Al2LaSi2 (I4/mmm) by ML-r2SCAN => plasma frequency ωp 5.39 eV